| crystal | method | remark | interfacial work of separation [J m-2] |
|---|---|---|---|
| two-layer BiBr3 | ML-r2SCAN+rVV10 | this method failed a lab check | 0.179 |
| bilayer Nb2CuSe4 | ML-r2SCAN+rVV10 | this method failed a lab check | 0.402 |
| two-layer CaHCl | ML-r2SCAN+rVV10 | this method failed a lab check | 0.363 |
| two-layer TiSiTe | ML-r2SCAN+rVV10 | this method failed a lab check | 0.459 |
| two-layer NaNbCl6 | ML-r2SCAN+rVV10 | this method failed a lab check | 0.219 |
| two-layer WCu2Se4 | ML-r2SCAN+rVV10 | this method failed a lab check | 0.311 |
| two-layer Nb2PdTe6 | ML-r2SCAN+rVV10 | this method failed a lab check | 0.360 |
| two-layer LaAgAs2Se6 | ML-r2SCAN+rVV10 | this method failed a lab check | 0.294 |
| bilayer CrOCl | ML-r2SCAN+rVV10 | this method failed a lab check | 0.238 |
| two-layer Sb2Se3 | ML-r2SCAN+rVV10 | this method failed a lab check | 0.302 |
| two-layer MnSbSe3 | ML-r2SCAN+rVV10 | this method failed a lab check | 0.360 |
| two-layer V2PtS6 | ML-r2SCAN+rVV10 | this method failed a lab check | 0.363 |